Surrogate-model predictions

Compound & Functional & Remark & Interfacial work of separation [J/m²] \\
\hline
B2 VTc(100) grown on tetragonal CoSn2(100) & ML-r2SCAN+rVV10 & - & 3.3 \\
Au(001)/Al2SiO5(101) (andalusite type) stack & ML-r2SCAN+rVV10 & this method failed a lab check: a work of adhesion's change between two substrates & 0.64 \\
Ca(111) on Zr-ended Zr2SnC(0001) (211 MAX structure) & ML-r2SCAN+rVV10 & this method has passed no lab check, and failed one on pairs that react & 2.02 \\
F-43m ZnSe(110) on F-43m BN(110) & ML-r2SCAN+rVV10 & - & 0.29 \\
hexagonal NiSb(10-10) grown on tetragonal SnO2(100) & ML-r2SCAN+rVV10 & this method failed a lab check: work of separation & 0.63 \\
Fm-3m Ag(111) on R-3m MoB2(01-12) & ML-r2SCAN+rVV10 & - & 2.37 \\
cubic Ca(111) grown on bcc Nb(110) & ML-r2SCAN+rVV10 & - & 1.98 \\
CuPd(110) on LaGaO3(120) (orthorhombic perovskite structure) & ML-r2SCAN+rVV10 & this method failed a lab check: a work of adhesion's change between two substrates & 1.37 \\